A fitted model's guesses for possibly hypothetical materials (not calculations):

an ML model of a learned potential gives amorphous As17Sb4Se47S32 a density of 3.64 g/cm^3.
an ML model of a learned potential predicts that amorphous As69Al22La9 oxide has a density of 3.67 g/cm^3.
an ML model of a learned potential gives amorphous Si24Se62Te14 a density of 3.59 g/cm^3.
an ML model of a learned potential predicts that glassy GaAlOx (Ga:Al = 71:29) has a density of 3.94 g/cm^3.
an ML model of a learned potential predicts that glassy silicon strontium aluminum oxynitride (Si0.77Sr0.15Al0.08O1.455N0.237) has a density of 2.77 g/cm^3.
an ML model of a learned potential gives glassy silicon aluminum oxynitride (Si0.58Al0.42O1.302N0.325) a density of 2.64 g/cm^3.
an ML model of a learned potential predicts that amorphous As18Sn6S76 has a density of 2.67 g/cm^3.
an ML model of a learned potential predicts that amorphous Si74W26 oxynitride with 20% N has a density of 3.43 g/cm^3.
an ML model of a learned potential predicts that amorphous Si21Te60Se19 has a density of 4.48 g/cm^3.
an ML model of a learned potential gives glassy silicon lanthanum titanium oxynitride (Si0.82La0.12Ti0.06O1.411N0.353) a density of 2.99 g/cm^3.
an ML model of a learned potential predicts that glassy Si0.83Ti0.13Ta0.04Ox has a density of 2.47 g/cm^3.
an ML model of a learned potential predicts that glassy Ga0.48S0.21Ge0.2As0.11 has a density of 4.44 g/cm^3.